Machine-learning estimates, not calculations

1. sinoite (Si2N2O), complex of magnesium in place of one silicon atom and a V_Si vacancy: ML-predicted HSE06 (remark: shallow levels aren't counted) (0/-1) level measured from the valence band maximum 1.82 eV
2. α-quartz SiO2, Al substituting for Si paired with a missing Si atom: ML-predicted HSE06 binding energy (positive if they attract) (Al_Si(0) + v_Si(0) → Al_Si–v_Si(0)) 1.82 eV
3. Hf0.5Zr0.5O2 in hafnia's polar orthorhombic form, with Hf and Zr in alternate (001) planes, Sr_Hf-Ta_Zr pair: ML-estimated HSE06 binding energy of the complex formed via Sr_Hf(+1) + Ta_Zr(+1) → Sr_Hf–Ta_Zr(+2) 0.07 eV
4. α-CaF2, Se substituting for F as a nearest neighbour of a single Ca vacancy: ML-estimated HSE06 binding energy (positive if they attract) (Se_F(-1) + v_Ca(-2) → Se_F–v_Ca(-3)) -0.13 eV
5. wurtzite GaN, S on the N sublattice with the Be_i defect as its nearest neighbour: ML-HSE06 (remark: shallow levels aren't counted) +3/+1 charge-state transition energy above the VBM 2.82 eV
6. bulk 2H-WSe2, Ba_W-Mo_W complex: ML-estimated HSE06 (remark: shallow levels aren't counted) transition level above valence band (-1/-2) 0.88 eV
7. zinc-blende GaSb, calcium replacing a gallium atom paired with strontium replacing a gallium atom: surrogate HSE06 (remark: shallow levels aren't counted) transition level above valence band (-1/-2) 0.22 eV
8. monoclinic Ga2O3, single Mn interstitial next to one S atom in place of a host O atom: surrogate HSE06 binding energy (positive if they attract) (S_O(+4) + Mn_i(+2) → S_O–Mn_i(+6)) -1.87 eV
9. α-Al2O3, nearest-neighbor pair of N in place of one O atom and a Mn_Al substitution: estimated HSE06 (remark: shallow levels aren't counted) ε(-2/-3) − E_V 8.09 eV
10. cuprite Cu2O, Br on O's site next to P on O's site: ML-HSE06 reaction energy gain for Br_O(+1) + P_O(0) → Br_O–P_O(+1) 0.32 eV
11. hafnon, HfSiO4, +1 state of Sc on interstitial sites: ML-r2SCAN rate-limiting migration barrier 0.26 eV
12. molybdenite (MoS2) (P63/mmc), 1NN complex of the Fe_i defect with the C_S substitutional defect: estimated HSE06 binding energy of the neutral pair 2.56 eV
13. ZnTe, interstitial Sn atoms carrying total charge 0, zinc-blende: ML-estimated HSE06 kinetic barrier to long-range diffusion 0.74 eV
14. silicon, complex of Te in place of one Si atom and a Na_i interstitial: surrogate HSE06 defect-pair binding energy for Te_Si(+1) + Na_i(+1) → Te_Si–Na_i(+2) -0.23 eV
15. rutile SnO2 (P42/mnm), complex of Be in place of one Sn atom and Zn substituting for Sn: ML-predicted HSE06 binding energy of the +1 complex 1.47 eV
16. bixbyite In2O3, Ge_In-Sr_In pair: surrogate HSE06 defect-pair binding energy for Ge_In(+1) + Sr_In(0) → Ge_In–Sr_In(+1) 0.52 eV